Estimated by a model fitted to DFT

{"formula": "monoclinic ZrO2", "sg": "P21/c", "case": "I_O–Zr_i", "xc": "ML-estimated HSE06", "binding energy of the complex (neutral defects, positive if bound) [eV]": 0.72}
{"formula": "4H-SiC", "sg": "P63mc", "case": "Fe_C–Ga_Si", "xc": "ML-HSE06", "remark": "shallow levels aren't counted", "transition level ε(0/1-) measured down from the CBM [eV]": 1.06}
{"formula": "anatase TiO2", "case": "Lu_Ti–Zr_Ti", "xc": "ML-HSE06", "binding energy of the complex (neutral defects, positive if bound) [eV]": -0.06}
{"formula": "m-HfO2", "case": "Cu_Hf–Nb_Hf", "xc": "estimated HSE06", "binding energy of the complex (Cu_Hf′′′ + Nb_Hf^× -> (Cu_Hf–Nb_Hf)′′′, positive if bound) [eV]": 0.3}
{"formula": "wurtzite GaN", "sg": "P63mc", "case": "interstitial F next to interstitial N", "xc": "ML-predicted HSE06", "binding energy of the complex (F_i′ + N_i^• -> (F_i–N_i)^×, positive if bound) [eV]": 1.08}
{"formula": "hexagonal La2O3", "sg": "P-3m1", "case": "Sn on La's site next to Ti on La's site", "xc": "ML-HSE06", "remark": "shallow levels aren't counted", "transition level ε(1-/2-) measured from the VBM [eV]": 4.55}
{"formula": "hexagonal GeO2", "case": "Y_Ge–Na_i", "xc": "ML-HSE06", "remark": "shallow levels aren't counted", "transition level ε(0/2-) measured down from the CBM [eV]": 0.02}
{"formula": "cubic BAs", "sg": "F-43m", "case": "As on B's site next to a vacancy of As", "xc": "surrogate HSE06", "binding energy of the complex (neutral defects, positive if bound) [eV]": 3.38}